Properties predicted by machine learning for possibly hypothetical materials (not calculations):

## (112̄1) TiIrP surface (space group #189)
ML-DFT-r2SCAN results
work function: 4.4 eV

## CaFeAlSi₂ (space group #119)
ML-DFT-r2SCAN results
plasma frequency: 2.4 eV

## K₃PoSbSe₃S₃ (space group #187)
ML-r²SCAN+rVV10 results
hole mass: 1.3 m_e

## Al₁₂O₁₅N₂ (space group #155)
ML-r²SCAN, quasi-harmonic to first order results
mean linear thermal expansion at 300 K by r2SCAN: 5 10⁻⁶/K

## TaOs (space group #51)
ML-DFT-r2SCAN results
remark: without LO-TO splitting
highest zone-center phonon frequency: 185 cm⁻¹

## Fe–La–Si–P glass (58 at.% Fe, 17 at.% La, 11 at.% Si and 14 at.% P)
ML-DFT-r2SCAN results
remark: a learned potential made the glass
density: 6.4 g/cm³

## amorphous In-Zn-O (cation ratio In:Zn = 97:3)
ML-r²SCAN+rVV10 results
remark: a learned potential made the glass
Young's modulus: 109 GPa

## (202̄1) MnAuAl surface (space group #194)
ML-DFT-r2SCAN results
surface energy: 1.3 J/m²